crystal & space group & method & elastic constant C66 [GPa] \\
\hline
Ca2ZnN2 & I4/mmm & ML-r2SCAN & 57.8 \\
orthorhombic Y3AgTi2 & Cmmm, no. 65 & ML-r2SCAN & 25.5 \\
orthorhombic Sr5Al6 & Cmmm, no. 65 & ML-r2SCAN & 21.2 \\
Y4GaSi3 & Pmm2 & ML-r2SCAN & 95.3 \\